Formula  Method  Remark  Work of separation [J/m²]
Rh(001) in contact with Ga2O3(01−12) (corundum type)  ML-r2SCAN+rVV10  this method failed a lab check  2.0
Ir(111) on WC-ended W2C(110) (ζ-Fe2N structure)  ML-r2SCAN+rVV10  this method failed a lab check  4.9
Co(0001) on NiGe(011) (MnP structure)  ML-r2SCAN+rVV10  this method failed a lab check  2.9
TiAl(101) on TiO2-ended SrTiO3(001) (cubic perovskite structure)  ML-r2SCAN+rVV10  this method failed a lab check  2.1
Co(0001) in contact with HfO2(−111) (baddeleyite type)  ML-r2SCAN+rVV10  this method failed a lab check  1.4
Re(0001) in contact with scheelite-structured CaMoO4(001)  ML-r2SCAN+rVV10  this method failed a lab check  1.1
Ga(010) in contact with anti-CdI2-structured Ta2C(01−12)  ML-r2SCAN+rVV10  this method failed a lab check  3.1
Au(111) on Ti5Si3(10−10) (Mn5Si3 structure)  ML-r2SCAN+rVV10  this method failed a lab check  3.2
Rh(111) in contact with Ta-terminated TaN(0001) (ε-TaN type)  ML-r2SCAN+rVV10  this method failed a lab check  6.5
Zn(0001) in contact with tungsten carbide-structured MoC(10−11)  ML-r2SCAN+rVV10  this method failed a lab check  2.4
Ga(010) on Sr-ended SrHfO3(101) (orthorhombic perovskite structure)  ML-r2SCAN+rVV10  this method failed a lab check  1.1
Ni(001) in contact with TaN-terminated ε-Fe2N-structured Ta2N(−12−11)  ML-r2SCAN+rVV10  this method failed a lab check  4.6